Surrogate-model predictions

formula, symmetry, system, method, result
HfZrO4, Pc, "N migration by the interstitial mechanism, ordered ferroelectric, charge -1", estimated r2SCAN, energy barrier for diffusion (excluding formation) 0.91 eV
3C-SiC, F-43m, Cl on C's site next to N on Si's site, estimated HSE06, energy gain upon Cl_C(+1) + N_Si(+1) → Cl_C–N_Si(+2) 2.07 eV